Surrogate-model predictions for possibly hypothetical materials (not simulated directly):

- NdHf2F11 (space group Ibam, #72): ML-DFT (r2SCAN) (remark: 4f levels left out) estimated energy band gap 7.45 eV
- amorphous Ti62Co38 oxide: ML-DFT (r2SCAN) (remark: a learned potential made the glass) zero-frequency dielectric constant 24.9
- Ba2CaNbO6 (space group Fm-3m, #225): ML-DFT (r2SCAN) bulk modulus B 116 GPa
- AlTa3O6 (space group P63/mcm, #193): ML-DFT (r2SCAN) ΔEf -2.73 eV per atom
- ordered Mg0.5Cd0.5Te0.75Se0.25 (space group C2, #5), Li(Mg): ML-hybrid DFT (HSE06) (remark: further charges may be stable) (0/-1) CTL above the VBM 0.28 eV
- K2MgPd3S2 (space group Cmce, #64), (021) face: ML-DFT (r2SCAN) surface formation energy 0.44 J m-2
- Hf2N3 (space group P-62m, #189): ML-DFT (r2SCAN) ΔEf -1.51 eV per atom
- TiNb2Te4Se2 (space group R3m, #160): ML-r2SCAN+rVV10 estimated energy band gap 0.00 eV
- A15 Cr3Si, migration of the chromium vacancy, path: the easiest: ML-r2SCAN on a learned potential's paths E_mig 1.32 eV
- Ba2Ca2Y2Cu6O13 (space group Aea2): ML-hybrid DFT (HSE06) estimated energy band gap 2.41 eV
- Ni3Sn4 deposited on InGaAs2(110): ML-DFT (r2SCAN) areal energy density of the interface 0.79 J m-2
- La0.5Bi0.5InO3/Ba0.5Pb0.5Zr0.5Sn0.5O3 on SrTiO3(001): an ML model of a dielectric-dependent hybrid + SOC (remark: this method failed a lab check) conduction band offset ΔEc (positive if lower in the first layer) -0.22 eV